NaMg2Si4As7 (P21), As-on-Si antisite (As_Si) / ML-r2SCAN with HSE06 band edges (remark: further charges may be stable) / transition level ε(+/0) measured from the VBM 1.0 eV
actinium phosphide (AcP) (Fm-3m), (100) surface plane / ML-r²SCAN / E_surf 0.6 J/m²